Surrogate-model predictions

ML-estimated HSE06 hybrid DFT predicts that a defect pair of phosphorus incorporated on the hafnium sublattice and the nitrogen interstitial (P_{Hf}–N_{i}) in monoclinic HfO2 has an association energy (Fermi energy at the conduction band edge, energy released on pairing) of -0.49 eV. ML-HSE06 hybrid DFT gives a defect pair of substitutional platinum and the vanadium interstitial in Si an association energy (Fermi energy at the valence band edge, energy released on pairing) of 0.41 eV. surrogate HSE06 hybrid DFT gives a defect pair of germanium incorporated on the aluminum sublattice and the copper interstitial (Ge_{Al}–Cu_{i}) in alpha-Al2O3 (R-3c) an association energy (neutral pair from neutral constituents, energy released on pairing) of 3.66 eV. ML-estimated HSE06 hybrid DFT predicts that a defect pair of germanium incorporated on the zirconium sublattice and indium incorporated on the zirconium sublattice (GeZr–InZr) in monoclinic ZrO2 has an association energy (Fermi level at the host's own trapped hole's level, energy released on pairing) of 0.27 eV. ML-predicted HSE06 hybrid DFT predicts that a defect pair of germanium incorporated on the gallium sublattice and titanium incorporated on the gallium sublattice (GeGa–TiGa) in Ga1 N1 has an association energy (Ge_{Ga} (q = +1) + Ti_{Ga} (q = +1) → (Ge_{Ga}–Ti_{Ga}) (q = +2), energy released on pairing) of -0.44 eV.